Values estimated by a neural network for known or invented materials (not calculations).

[ML-r²SCAN+rVV10] C12H30I4Ge2 (C2/m): predicted smallest direct gap = 3.03 eV
[ML-hybrid DFT (HSE06)] Cs2Li3SbTe4Cl2 (Amm2): predicted smallest direct gap = 1.38 eV
[ML-DFT (r2SCAN)] TmBiW2S3O6 (R-3c) (remark: 4f levels left out): predicted smallest direct gap = 2.48 eV
[ML-hybrid DFT (HSE06)] InScS2 (P2/m): predicted smallest direct gap = 1.55 eV
[ML-r²SCAN+rVV10] SrIn2Sn3TeO6 (Cm): predicted smallest direct gap = 1.37 eV
[ML-hybrid DFT (HSE06)] In4Ge2O8(OH)F3 (Pc): predicted smallest direct gap = 3.58 eV
[ML-DFT (r2SCAN)] HfNF (Pmmn): predicted smallest direct gap = 2.72 eV
[ML-DFT (r2SCAN)] AgPdNbO4 (C2): predicted smallest direct gap = 1.28 eV
[ML-DFT (r2SCAN)] metaboric acid (Cc): predicted smallest direct gap = 7.99 eV
[ML-r²SCAN+U] chromium trioxide (P21/m): predicted smallest direct gap = 2.15 eV
[ML-DFT (r2SCAN)] La2AuKS5 (Pnma): predicted smallest direct gap = 1.15 eV
[ML-r²SCAN+rVV10] C28H46Li2N4 (Pm): predicted smallest direct gap = 2.36 eV
[ML-hybrid DFT (HSE06)] K2RuBr2F4 (C2/m): predicted smallest direct gap = 2.36 eV
[ML-r²SCAN+rVV10] ordered Cs0.25Rb0.75H (Cmmm): predicted smallest direct gap = 2.80 eV
[ML-r²SCAN+rVV10] KAuUSe3 (Cmcm): predicted smallest direct gap = 0.59 eV
[ML-hybrid DFT (HSE06)] Rb2GeO3 (Ima2): predicted smallest direct gap = 4.87 eV
[ML-DFT (r2SCAN)] InCuSb2Se8S2 (C2/c): predicted smallest direct gap = 0.66 eV
[ML-DFT (r2SCAN)] Na4MnGe2Se6 (C2): predicted smallest direct gap = 1.87 eV
[ML-hybrid DFT (HSE06)] KLa2NbO6 (P21/c): predicted smallest direct gap = 5.22 eV
[ML-r²SCAN+U] Ba4MnNiPo2O12 (P-1): predicted smallest direct gap = 0.62 eV
[ML-hybrid DFT (HSE06)] Rb2CuMnF6 (I4/mmm): predicted smallest direct gap = 2.74 eV
[ML-r²SCAN+U] NiSc2O4 (P4122): predicted smallest direct gap = 4.03 eV
[ML-hybrid DFT (HSE06)] Sr4SbAsH2 (Cmmm): predicted smallest direct gap = 1.62 eV
[ML-r²SCAN+rVV10] Rb2Ag2ZrSe3Te (P1): predicted smallest direct gap = 2.26 eV
[ML-DFT (r2SCAN)] Ra16CaMg3O20 (F-43m): predicted smallest direct gap = 2.10 eV
[ML-r²SCAN+rVV10] InAlNbSe5 (P1): predicted smallest direct gap = 0.45 eV
[ML-r²SCAN+rVV10] Tl2UO2Br4 (C2/m): predicted smallest direct gap = 1.86 eV
[ML-DFT (r2SCAN)] CaMo2O4(TaO4)2 (P21/c): predicted smallest direct gap = 3.28 eV
[ML-r²SCAN+U] La3NiMoAsO11 (Cc): predicted smallest direct gap = 2.80 eV
[ML-r²SCANh] Na8SnSi6O18 (R-3m): predicted smallest direct gap = 5.77 eV
[ML-hybrid DFT (HSE06)] GaNbO3 (R-3): predicted smallest direct gap = 1.94 eV
[ML-hybrid DFT (HSE06)] ordered Mg0.5Hg0.5Te (Pmn21): predicted smallest direct gap = 1.35 eV